Estimated by a model fitted to DFT

Within ML-predicted HSE06, a single F interstitial paired with substitutional Zr on the Ga site at nearest-neighbour distance in crystalline InGaZnO4, with Ga and Zn ordered in rows is found to have a Fermi-level-dependent binding energy at the valence band's top of 0.08 eV.